These calculated values have been blurred a little, so none is exact.

Going by approximate HSE06, the binding energy (positive if they attract) (between neutral defects) for Si_As-Si_As in zinc-blende gallium(III) arsenide should be about 0.08 eV.
Within approximate PBE0, the transition level above valence band (-1/-2) for Va_Al-Zn_Al in α-aluminium oxide (remark: Zn_Al–v_Al can rearrange into a lower defect) comes to 1.9 eV.
The segregation energy (from the interior of Si) obtained with approximate HSE06 for P in place of Ge or Si at the interface of Si0.5Ge0.5 on Si(111) (1.95×10¹⁴ per cm²) (remark: the alloy is an ordered stand-in) is 0.01 eV.
The valence offset (film less substrate) that approximate r²SCAN+rVV10 with HSE06 band edges assigns to K2HgO2(001) on a ZnGa2O4(100) substrate is 3.02 eV.
We report the approximate r²SCAN (Ansatz, on a learned potential's structure, coarse mesh) segregation energy per defect for a Σ17(410) copper grain boundary with oxygen replacing the host atom at the roomy site as -0.78 eV.
This section concerns AlAs(110) on a Ba3As14(010) substrate, whose valence offset (film less substrate) in approximate r²SCAN+rVV10 with HSE06 band edges is about -0.47 eV.
Approximate r2SCAN lowest energy found relative to the nearest pair (charge 0, 4.01 Å apart) for Sb_Ge-Al_Ge in germanium-I: about 0.13 eV.
The table lists the approximate HSE06 partition energy (inside Si less inside Si0.75Ge0.25) for O in an interfacial interstitial site of the Si-on-Si0.75Ge0.25(001) heterostructure (1.66×10¹⁴ cm⁻²) (remark: the alloy is an ordered stand-in; a nearly equal site gives another shift) as about 0.12 eV.
Using approximate HSE06, we find that the binding energy (positive if they attract) (Fermi level at mid-gap) for Y_La-Y_La in A-lanthanum(III) oxide is about 0.16 eV.
Result for a Σ3(111) grain boundary in Mo with S for its roomy atom, approximate r²SCAN (VASP, on a learned potential's structure, cutoff ev: 450, mesh ang: 32, semicore: True) level, segregation energy per defect: -2.79 eV.
With approximate HSE06, the binding energy (positive if they attract) (between neutral defects) for Si_As-Si_As in ZB gallium(III) arsenide is 0.1 eV.
For O dissolved in Au at 550 K, the free energy of segregation to grain boundaries expected from approximate r2SCAN is about -0.45 eV.
With the approximate r²SCAN+rVV10 with HSE06 band edges functional, the conduction offset (film less substrate) for F-43m CdS(110) on Immm Sr2PdO3(001) works out to about 0.09 eV.
We consider substitutional Mg on Ge or Si sites at the Si0.5Ge0.5/Ge(001) interface (1.55×10¹⁴ cm⁻²) (remark: the alloy is an ordered stand-in), for which the approximate r2SCAN partition energy (inside Si0.5Ge0.5 less inside Ge) is about 0.41 eV.
In this work, the binding energy (positive if they attract) (N_O(+4) + v_O(+2) → N_O–v_O(+6)) for Va_O-N_O in monoclinic hafnium dioxide (remark: N_O–v_O(+6) may not be converged) at the approximate PBE0 level is -1.0 eV.
When a bilayer with LaOBr on top of PtSTe (remark: this method failed a lab check: barrier for holes) is treated with approximate r²SCAN+rVV10 with HSE06 band edges, the hole barrier from the lower sheet into the upper is 2.68 eV.
Result for O_i-Y_La in A-lanthanum(III) oxide, approximate HSE06 level, metastable transition level below conduction band (0/-1): about 2.17 eV.
